Estimated by a model fitted to DFT

formula & method & remark & work of separation [J/m²] \\
\hline
Ru2Si (100) on magnesium indium sulfide (100) & ML-r2SCAN+rVV10 & this method failed a lab check: work of separation & 2.2 \\
vanadium diboride (10-12) on Nb2Se9 (001) & ML-r2SCAN+rVV10 & this method failed a lab check: work of separation & 2.09 \\